Estimates from a network trained on simulations

We ran ML-r2SCAN+rVV10 on Pm-3m CsCl(110) on P42/mnm MnF2(100) (remark: this method failed a lab check) and found that its work of separation is 0.4 J/m².
We ran ML-r2SCAN+rVV10 on Rb₂GaAsSe₄ (P1) and found that its shear modulus is 8 GPa.